Task: estimate the ML-r2SCAN result for the rubidium lanthanum gadolinium oxide Rb$_2$LaGdO$_4$ (space group P$\bar{3}$m1).
Answer: hole mass 5 m_e

Q: What does ML-r2SCAN+U give for MnSb$_2$O$_6$Se (space group C2/c)?
A: The hole mass is 12 m_e.

Task: estimate the ML-r2SCAN result for the strontium vanadium oxide SrV$_3$O$_9$ (space group Pnma).
Answer: hole mass 9 m_e

Task: estimate the ML-r2SCAN+rVV10 result for Li$_6$Ce$_3$InSbSe$_{13}$ (space group C2/c).
Answer: hole mass 1.7 m_e

Task: estimate the ML-r2SCAN result for the actinium aluminum fluoride AcAlF$_6$ (space group Fm$\bar{3}$m).
Answer: hole mass 5 m_e

Q: What does ML-r2SCAN+rVV10 give for CsSrAsS$_4$ (space group P2$_1$/m)?
A: The hole mass is 1.3 m_e.

Task: estimate the ML-HSE06 with spin-orbit coupling where it matters, averaged at 300 K, over all directions result for CaAl$_2$Si$_6$BN$_{11}$ (space group Cm).
Answer: mean hole mass in HSE06 1.9 mₑ

Q: What does ML-r2SCAN give for NaYMgCuF$_7$ (space group Cc)?
A: The hole mass is 21 m_e.

Q: What does ML-r2SCAN+U give for the lutetium plutonium oxide LuPuO$_4$ (space group R$\bar{3}$m)?
A: The hole mass is 2.6 m_e.

Task: estimate the ML-r2SCAN result for the thorium tin fluoride ThSnF$_6$ (space group Fm$\bar{3}$m).
Answer: hole mass 1.1 m_e

Q: What does ML-r2SCAN+U give for Ti$_2$Mn$_4$Zn$_4$P$_5$O$_{32}$ (space group Cc)?
A: The hole mass is 9 m_e.

Task: estimate the ML-r2SCAN+rVV10 result for Y$_2$LuIn$_7$Ag$_2$Se$_{16}$ (space group P$\bar{4}$2m).
Answer: hole mass 1.4 m_e

Q: What does ML-r2SCAN give for Li$_3$Pr$_3$W$_2$O$_{12}$ garnet?
A: The hole mass is 6 m_e.

Task: estimate the ML-r2SCAN+rVV10 result for PrMg3As3 (space group R-3).
Answer: hole mass 0.5 m_e

Task: estimate the ML-r2SCAN+U result for Rb3In(VO4)2 (space group C2/m).
Answer: hole mass 5 m_e

Task: estimate the ML-r2SCAN+rVV10 result for K$_3$GaBi$_2$ intermetallic (space group Ibam).
Answer: hole mass 1.5 m_e